These calculated values have been blurred a little, so none is exact

According to approximate HSE06 hybrid DFT, Na on Zn's site next to a vacancy of S in zinc-blende ZnS [F-43m] has a binding energy ((Na_Zn-V_S)⁺ from Na_Zn⁻ + V_S²⁺, > 0 is attractive) of 1.69 eV. At the approximate HSE06 hybrid DFT level, a Sc–N defect pair (Sc_Ga–N_i) in wurtzite gallium(III) nitride [P6_3mc] shows a binding energy ((Sc_Ga-N_i)²⁺ from Sc_Ga⁰ + N_i²⁺, > 0 is attractive) of 0.22 eV. According to approximate HSE06 hybrid DFT, Zn on Al's site next to Zr on Al's site in wurtzite AlN [P63mc] has an E(0/-) - E_VBM of 5.16 eV. At the approximate HSE06 hybrid DFT level, a La–Mg defect pair (La_Zr–Mg_Hf) in ordered Hf0.5Zr0.5O2 [Pc] (an ordered alloy) shows a binding energy ((La_Zr-Mg_Hf)³⁻ from La_Zr⁻ + Mg_Hf²⁻, > 0 is attractive) of 0.09 eV. At the approximate HSE06 hybrid DFT level, a S–Zn defect pair (S_P–Zn_Ga) in zinc-blende gallium(III) phosphide shows a binding energy (n-type limit, E_F = E_c, > 0 is attractive) of 0.59 eV. At the approximate HSE06 hybrid DFT level, a Ti–Zn defect pair (Ti_Ga–Zn_Ga) in monoclinic gallium(III) oxide shows a binding energy ((Ti_Ga-Zn_Ga)⁰ from Ti_Ga⁺ + Zn_Ga⁻, > 0 is attractive) of 0.56 eV. According to approximate HSE06 hybrid DFT, migration of the Cr interstitial in silicon dioxide (SiO2) [P3_221] (α-quartz, q = +2, unpaired electrons: 4) has a migration barrier along [0 0 1] of 0.51 eV. According to approximate r2SCAN meta-GGA, migration of the Ge interstitial in zinc(II) oxide (ZnO) [P6_3mc] (wurtzite, q = +4) (remark: In r2SCAN a form with the displaced host atom further from the guest, or the host further rearranged, lies up to 0.5 eV below the lowest compact form) has a migration barrier within the (0 0 1) plane of 1.32 eV.